These calculated values have been blurred a little, so none is exact

## alpha-quartz silica, carbon–nitrogen defect pair (C_O–N_O)
approximate HSE06 results
E_b for C_O[0] + N_O[0] -> (C_O–N_O)[0] (energy cost of separating the pair): 2.84 eV

## rutile tin dioxide (P4_2/mnm), indium–niobium defect pair (In_Sn–Nb_Sn)
approximate HSE06 results
E_b for neutral pair from neutral constituents (energy cost of separating the pair): 3.16 eV

## ordered ferroelectric Hf0.5Zr0.5O2, Na_i diffusion, charge state +1
approximate HSE06 results
energy barrier for migration along [1 0 0]: 1.76 eV

## diamond cubic Si (Fd-3m), Al on Si's site next to Au on Si's site
approximate HSE06 results
(−/2−) level's depth below the conduction band minimum: -0.29 eV

## aluminum nitride (AlN), hafnium–silicon defect pair (Hf_Al–Si_Al)
approximate HSE06 results
remark: the host may rearrange around Hf_Al–Si_Al(-2)
E_b for Hf_Al[−] + Si_Al[−] -> (Hf_Al–Si_Al)[2−] (energy cost of separating the pair): 1.54 eV

## theta-Al2O3 (C2/m), Hf on Al's site next to Mg on Al's site
approximate HSE06 results
(0/−) level relative to the valence band maximum: 6.21 eV

## 4H-silicon carbide, scandium–carbon defect pair (Sc_Si–C_i)
approximate HSE06 results
(+/0) level relative to the valence band maximum: 2.04 eV

## alpha-tin monoxide, yttrium–vacancy defect pair (Y_Sn–V_Sn)
approximate HSE06 results
E_b for Y_Sn[+] + V_Sn[2−] -> (Y_Sn–V_Sn)[−] (energy cost of separating the pair): 0.4 eV

## cubic carbon (C) (Fd-3m), beryllium–carbon defect pair (Be_C–C_i)
approximate HSE06 results
remark: Be_C–C_i(0) has rearranged away from the named sites
(0/2−) level relative to the valence band maximum: 4.31 eV

## molybdenite (molybdenum disulfide) (P6_3/mmc), carbon–titanium defect pair (C_S–Ti_Mo)
approximate HSE06 results
E_b for C_S[0] + Ti_Mo[0] -> (C_S–Ti_Mo)[0] (energy cost of separating the pair): 0.54 eV

## bixbyite scandium oxide, K_i diffusion, charge state +1
approximate r2SCAN results
migration energy (E_m) for three-dimensional transport: 2.1 eV

## wurtzite ZnO (P63mc), Ag on Zn's site next to a vacancy of O
approximate HSE06 results
E_b for Ag_Zn[−] + V_O[0] -> (Ag_Zn–V_O)[−] (energy cost of separating the pair): 1.59 eV

## Ti (P63/mmc), Cr migration by the vacancy mechanism, hcp, on Ti's site, paired with a vacancy of Ti
approximate r2SCAN results
migration energy in the (0 0 1) plane: 0.64 eV

## m-hafnium oxide, tin–titanium defect pair (Sn_Hf–Ti_Hf)
approximate HSE06 results
E_b for Fermi level at the host's own trapped hole's level (energy cost of separating the pair): 0.08 eV

## zinc selenide (ZnSe), Ti_i diffusion, charge state +1, unpaired electrons: 3
approximate r2SCAN results
remark: The search reached its limit of time before it had tried every likely hop, so a lower path is likelier than usual; If the spin changes on the way, to 1 unpaired electrons, the barrier in r2SCAN could be as low as 1.28 eV
migration energy (E_m) for three-dimensional transport: 1.58 eV

## beta-gallium oxide (C2/m), magnesium–zinc defect pair (Mg_Ga–Zn_Ga)
approximate HSE06 results
E_b for neutral pair from neutral constituents (energy cost of separating the pair): 0.27 eV